Surrogate-model predictions

Calculations on Ba_i migration in BN (F-43m) (zinc-blende, q=+2) with surrogate DFT-r2SCAN yield a migration barrier of 2.38 eV.